| crystal | symmetry | theory | formation enthalpy [eV/atom] |
|---|---|---|---|
| CaSb$_2$O$_6$ | P$\bar{3}$1m | ML-r²SCAN | -2.1 |